Surrogate-model predictions

A nearest-neighbor pair of a Li atom at an interstitial site and W on the Hf site in monoclinic HfO2 was studied in ML-estimated HSE06, where its binding energy of the neutral pair equals 1.06 eV.